A fitted model's guesses for known or invented materials (not first-principles results).

- Ho₂HfSi₂Au₂O₁₂ [No. 43]: ML-r2SCAN average LTC at 300 K excluding isotope scattering, from r2SCAN Boltzmann transport calculations 4 W/m·K
- SrGaAsTe [No. 36], 300 K: ML-r2SCAN+rVV10 isotopically pure lattice thermal conductivity 2.0 W/m·K
- Sr2InBiSe5 [Cmc21], at 300 K: ML-r2SCAN+rVV10 isotopically pure lattice thermal conductivity 1.1 W/m·K
- Cs₂Mg₂Te₃ [No. 15], temperature: 300: ML-r2SCAN+rVV10 average LTC at 300 K excluding isotope scattering, from r2SCAN Boltzmann transport calculations 0.5 W/m·K
- CdGa₁₈P₁₈S [No. 1]: ML-r2SCAN+rVV10 average LTC at 300 K excluding isotope scattering, from r2SCAN Boltzmann transport calculations 35 W/m·K
- Co3ZrO5 [Pc], at 300 K: ML-r2SCAN+U isotopically pure lattice thermal conductivity 4 W/m·K
- Sr₃Al₃Ge₂SbO₁₄ [No. 150], 300 K: ML-r2SCAN isotopically pure lattice thermal conductivity 2.5 W/m·K
- Ba₃CaGeN₄ [No. 14], temperature: 300: ML-r2SCAN average LTC at 300 K excluding isotope scattering, from r2SCAN Boltzmann transport calculations 1.3 W/m·K
- Cs₂Al₂ZnSnSb₄ [No. 21], temperature: 300: ML-r2SCAN average LTC at 300 K excluding isotope scattering, from r2SCAN Boltzmann transport calculations 1.0 W/m·K
- Sr₂Sc₂O₅ [No. 62], 300 K: ML-r2SCAN isotopically pure lattice thermal conductivity 4 W/m·K
- BeAl₂SiO₆ [No. 12], 300 K: ML-r2SCAN+rVV10 isotopically pure lattice thermal conductivity 36 W/m·K
- MgZn₂Te₃ [No. 9]: ML-r2SCAN average LTC at 300 K excluding isotope scattering, from r2SCAN Boltzmann transport calculations 12 W/m·K
- K₂AgInP₂ [No. 72]: ML-r2SCAN+rVV10 average LTC at 300 K excluding isotope scattering, from r2SCAN Boltzmann transport calculations 1.2 W/m·K
- HfAlGa₇Si₇Ag₂₄O₄₀ [No. 81], temperature: 300: ML-r2SCAN average LTC at 300 K excluding isotope scattering, from r2SCAN Boltzmann transport calculations 0.7 W/m·K
- In₂SiTe [No. 122], 300 K: ML-r2SCAN isotopically pure lattice thermal conductivity 6 W/m·K
- La₃CuSiS₇ [No. 173], 300 K: ML-r2SCAN isotopically pure lattice thermal conductivity 2.8 W/m·K
- RbIn(SeO₄)₂ [No. 148], temperature: 300: ML-r2SCAN average LTC at 300 K excluding isotope scattering, from r2SCAN Boltzmann transport calculations 1.1 W/m·K
- InGeTe3 [R-3], at 300 K: ML-r2SCAN isotopically pure lattice thermal conductivity 1.7 W/m·K
- Zn₂Ga₃CuF₁₂ [No. 140], 300 K: ML-r2SCAN+U isotopically pure lattice thermal conductivity 1.5 W/m·K
- GeOTe [No. 14], 300 K: ML-r2SCAN+rVV10 isotopically pure lattice thermal conductivity 1.5 W/m·K
- ordered Na₀.₅K₀.₅BaBS₃ [No. 14], temperature: 300: ML-r2SCAN average LTC at 300 K excluding isotope scattering, from r2SCAN Boltzmann transport calculations 0.5 W/m·K
- TlZnCoF₆ [No. 14], 300 K: ML-r2SCAN+U isotopically pure lattice thermal conductivity 0.9 W/m·K
- Rb₄Cr₃GaCu₄F₂₄ [No. 2], 300 K: ML-r2SCAN+U isotopically pure lattice thermal conductivity 1.2 W/m·K
- NaBaAsS₄ [No. 11], 300 K: ML-r2SCAN+rVV10 isotopically pure lattice thermal conductivity 0.6 W/m·K
- Ba3CaMg4F16 [Cm], at 300 K: ML-r2SCAN isotopically pure lattice thermal conductivity 1.2 W/m·K
- Ga₃AsTe₃ [No. 8], 300 K: ML-r2SCAN+rVV10 isotopically pure lattice thermal conductivity 6 W/m·K
- Mn2YTaO6 [R3], at 300 K: ML-r2SCAN+U isotopically pure lattice thermal conductivity 4 W/m·K
- MnCuSbSiTe₄ [No. 82]: ML-r2SCAN average LTC at 300 K excluding isotope scattering, from r2SCAN Boltzmann transport calculations 2.4 W/m·K
- MgIn₂(BSe₃)₂ [No. 2], 300 K: ML-r2SCAN isotopically pure lattice thermal conductivity 1.0 W/m·K
- SrSi2B2O8 [Cmc21], at 300 K: ML-r2SCAN isotopically pure lattice thermal conductivity 5 W/m·K
- YBiSc₂(BO₃)₄ [No. 31], 300 K: ML-r2SCAN isotopically pure lattice thermal conductivity 3.0 W/m·K
- pyrochlore Sm₂Pt₂O₇, temperature: 300: ML-r2SCAN average LTC at 300 K excluding isotope scattering, from r2SCAN Boltzmann transport calculations 16 W/m·K